# Predictions of a model fitted to DFT for known or invented materials

Ag2TeCl6 (P-31m, no. 162); ML-r2SCAN+rVV10 shifted to the HSE06 gap; refractive index at long wavelengths 2.2
BaF2(111)/Li3N(10-10); ML-r2SCAN+rVV10; shortest distance across 1.8 Å
Hf3Mn2Pt (P4/mmm); ML-DFT-r2SCAN; elastic constant (C11) 343 GPa
LaSiO3 (R-3, no. 148); ML-r2SCAN+rVV10; mean sound speed 3.4 km/s